Surrogate-model predictions

* zinc-blende ZnS, Ge_Zn-F_S: estimated HSE06 binding energy of the complex for (F_S-Ge_Zn)^+ from F_S^+ + Ge_Zn^0 (positive means attraction) 1.14 eV
* zinc-blende SiGe [F-43m], vacancy of Ge next to interstitial N, an ordered alloy: ML-HSE06 binding energy of the complex for Fermi energy at the valence band edge (positive means attraction) 2.55 eV
* wurtzite GaN, O_N-Mo_Ga: estimated HSE06 (remark: shallow levels aren't counted) (2+/+) thermodynamic transition level above the valence band edge 1.72 eV
* zinc-blende CdTe, diffusion of the N_Te-V_Te complex, q=+3: surrogate r2SCAN migration barrier 1.24 eV
* alpha-quartz SiO2 [P3221, No. 154], B_Si-As_O: ML-estimated HSE06 (remark: shallow levels aren't counted) (-/2-) thermodynamic transition level above the valence band edge 5.8 eV
* anatase TiO2, diffusion of the Se_O-V_O complex, q=0: ML-estimated r2SCAN migration barrier 2.77 eV
* monoclinic ZrO2 [P21/c], La on Zr's site next to Sn on Zr's site: surrogate HSE06 binding energy of the complex for neutral defects (positive means attraction) 0.43 eV
* InGaZnO4 [P2/m, No. 10], V_O-Cd_Zn, ordered alloy: ML-HSE06 binding energy of the complex for Fermi energy at the valence band edge (positive means attraction) -0.16 eV
* argutite (GeO2), Fe_i-V_O: surrogate HSE06 binding energy of the complex for (V_O-Fe_i)^2+ from V_O^+ + Fe_i^+ (positive means attraction) 1.22 eV
* zinc-blende AlAs [F-43m, No. 216], Mn_Al-Fe_Al: estimated HSE06 binding energy of the complex for (Fe_Al-Mn_Al)^2- from Fe_Al^- + Mn_Al^- (positive means attraction) -0.21 eV
* diamond-cubic Si, diffusion of the Mn_Si-V_Si complex, q=+1: surrogate r2SCAN migration barrier 1.42 eV
* monoclinic HfO2 [P21/c], Si on O's site next to interstitial O: ML-predicted HSE06 (remark: shallow levels aren't counted) (4+/2+) thermodynamic transition level above the valence band edge 2.42 eV